README: all listed values are machine-learned estimates of what the stated method would give and should not be cited as calculations or measurements. Some random noise has been added.

With exchange and correlation described by ML-predicted r2SCAN, the interface segregation energy for the Zn_Si substitutional defect at the Si(001) face beneath a layer of ScNiGa2 (relaxed from COD 1522446) (remark: an idealized interface) is -2.0 eV.
The ML-predicted HSE06 value of the defect binding energy (pair and separate parts all uncharged, positive means bound) for an extra Au atom between lattice sites directly beside a single Al interstitial in CeO2 (Fm-3m) is 2.5 eV.
Our ML-predicted r2SCAN estimate of the minimum segregation energy (interface minus semiconductor interior, at the most favourable site) for Eu (bcc) on Si(001) with the Sb_Si substitutional defect at the interface (remark: an idealized interface) is -3.9 eV.
Turning to BN (P63/mmc) containing a single Zn atom replacing B and the Ga_B substitutional defect as nearest neighbours, the ML-predicted HSE06 association energy (energy released on pairing, with all species neutral) amounts to 0.38 eV.
In ML-predicted r2SCAN+rVV10, the work of adhesion (energy per area to part the interface into relaxed surfaces, leaving the impurity where the energy is lower) associated with the Au(111)/AlF3(01-12) (rhombohedral trifluoride structure) junction incorporating 2.1 Si atoms per square nanometre (remark: this method failed a lab check: a work of adhesion's change between two substrates) is about 0.28 J/m².
With ML-predicted r2SCAN, the best-site segregation energy for a substitutional P atom at the buried interface of C49-TiSi2-covered SiGe(001) (remark: an idealized interface) is -1.9 eV.
When substitutional Te at the Si(111) face beneath a layer of Pt2Sn3 (remark: an idealized interface) is treated with ML-predicted r2SCAN, the segregation energy (energy change on moving the dopant from inside the semiconductor to its most stable interface site) is -1.7 eV.
Here the trapping energy (energy released when the neutral cluster binds one more neutral interstitial) for the defect in silicon made by adding an interstitial Pd atom to a monovacancy with two As substituted in its first shell is given by ML-predicted HSE06 as about 3.13 eV.
For a film of Sn(100) on NbO(110) (niobium monoxide structure) with a sheet density of 8.0e14 B atoms per cm² at the interface (remark: this method has passed no lab check, and failed one on pairs that react), the relaxed film-substrate work of separation expected from ML-predicted r2SCAN+rVV10 is 1.67 J/m².
Evaluating the dopant segregation energy (best interface site relative to the semiconductor interior, negative if the interface is preferred) for Ti at an interstitial site where Ca5Si3 (relaxed from COD 1525743) meets Ge(111) (remark: an idealized interface) with ML-predicted r2SCAN gives -2.0 eV.
If ML-predicted r2SCAN is used for Mo(110) on TaN-ended ε-Fe2N-type Ta2N(10-11) with B at an areal density of 14.1 nm^-2 where the two meet (remark: not checked against measurements), the resulting relaxed work of separation is 3.65 J/m².
If you need the interface segregation energy for the TiCu2Al/Si(110) interface with the Cu interstitial (remark: an idealized interface), ML-predicted r2SCAN gives -1.29 eV.
For the Ta2Si/SiGe(001) interface with a single Cu interstitial (remark: an idealized interface), we find the ML-predicted r2SCAN energy of segregation (dopant at the optimal interface site minus dopant in the semiconductor) to be -2.0 eV.
We consider Y(0001) on Ta2C(01-11) (anti-CdI2 structure) with N at a coverage of 0.83 ML where the two meet (remark: this method has passed no lab check, and failed one on pairs that react), for which the ML-predicted r2SCAN+rVV10 work of separation after relaxation is 2.72 J/m2.
Our ML-predicted HSE06 estimate of the neutral-pair binding energy (positive when the pair is more stable than its separate neutral parts) for a pair of adjacent defects in SiGe comprising a single Ru atom replacing Si and one B atom in place of a host Ge atom is 0.37 eV.
